| crystal | space group | method | estimated band gap [eV] |
|---|---|---|---|
| Zn2Cd2SeS3 | R3m | ML-HSE06 | 2.05 |
| Ba3MnZr2Te2O12 | Pn-3m | ML-HSE06 | 2.94 |
| CaPd(SeO3)2 | C2/c | ML-HSE06 | 3.28 |
| Mg5Zn4S9 | Cmc21 | ML-HSE06 | 3.99 |